# Neural-network predictions for known or invented materials (not simulated directly)

SnIn2S [#122] by ML-r2SCAN+rVV10 and r2SCAN -> largest piezoelectric energy harvesting (PEH) figure of merit 0.36 GPa
Ti2Rh4GaAl3 [Pmm2] by ML-r²SCAN -> solar energy absorption of an opaque layer 46.0 %
Cr4Te3SeO14 [#4] by ML-r2SCAN+U -> max. atomic moment 2.47 μB
Sc4Ag3O4S4 [I-42m] by ML-r²SCAN -> reflectance (λ = 633 nm) 17.6 %
PdLa4LiO8 [#65] by ML-r²SCAN -> mass per unit volume 6.72 g/cm³
Pb3WTi4 [#164] by ML-r²SCAN -> elastic stiffness constant C12 81 GPa
GaRhBaCa [#38] by ML-r²SCAN -> imaginary part of the interband dielectric function at 1 eV 25.7
Ga2Ni2CaN4 [#8] by ML-r²SCAN -> highest zone-center longitudinal optical phonon frequency 736 cm^-1